Estimated by a model fitted to DFT

Formula  Symmetry  Case  Method  Remark  Result
GaP  F-43m  La migration by the vacancy mechanism, zinc-blende, on Ga's site, paired with a vacancy of Ga, charge -3  ML-predicted r2SCAN  -  kinetic barrier to long-range diffusion 2.5 eV
wurtzite GaN  P63mc  nickel atom at an interstitial site beside interstitial fluorine  ML-predicted HSE06  -  binding energy (positive if they attract) (Fermi level at mid-gap) 0.91 eV
zinc-blende Si0.5Ge0.5  F-43m  defect pair of vanadium in an interstitial position and oxygen in an interstitial position, ordered arrangement of the alloy atoms  ML-estimated HSE  shallow levels aren't counted  ε(2+/1+) − Ev 0.16 eV
zinc-blende ZnS  F-43m  Ta atom occupying a Zn site next to a Na interstitial  ML-HSE06  shallow levels aren't counted  +2/+1 transition level relative to the CBM (downward) 1 eV
monoclinic ZrO2  -  complex of the H interstitial and the Mn-on-Zr substitution at nearest-neighbour separation  ML-predicted HSE06  shallow levels aren't counted  ε(-1/-3) referenced to the valence band edge 4.56 eV
alpha-Al2O3  R-3c  substitutional Hf on the Al site with an extra Cu atom between lattice sites as its nearest neighbour  ML-estimated HSE06  -  reaction energy gain for Hf_Al(+1) + Cu_i(+1) → Hf_Al–Cu_i(+2) -0.07 eV
4H-SiC  -  complex of a vanadium-on-Si substitution and a vanadium-on-Si substitution  surrogate HSE06  shallow levels aren't counted  transition level below conduction band (-1/-2) 0.55 eV
beta-Si3N4  -  O_i defect in the first coordination shell of interstitial Na  estimated HSE06  -  binding energy of the complex formed via Na_i(+1) + O_i(-2) → Na_i–O_i(-1) 2.04 eV
zinc-blende GaSb  -  Ga on the Sb site next to Na at a Ga site  ML-estimated HSE06  -  pair binding energy for a Fermi level at the conduction band's bottom -0.67 eV
CoSi2  -  Cd on Si moving with a neighbouring V_Si, fluorite-type  surrogate r2SCAN  -  diffusion barrier 1.92 eV
periclase (MgO)  -  nearest-neighbour pair of the Cl_i defect and Nb at a site normally held by Mg  ML-HSE06  shallow levels aren't counted  transition level above valence band (-1/-2) 6.49 eV
bulk 2H-WSe2  -  interstitial Be with charge +2  surrogate r2SCAN  -  migration barrier 0.79 eV